Machine-learning estimates, not calculations

Compound; Functional; Work of separation W_sep [J/m2]
nickel germanide (001) grown on LaZn₅(10-10); ML-predicted r2SCAN+rVV10; 2.7
lithium peroxide (0001) grown on platinum tetrafluoride (100); ML-predicted r2SCAN+rVV10; 1.7